Al3InAg2Ge3Te12 (I-4) was studied in ML-r2SCAN, where its phonon cutoff frequency equals 331 1/cm. Within ML-r2SCAN+U, AgFeO2 (silver ferrite) (Pna21) is found to have a phonon cutoff frequency of 731 1/cm.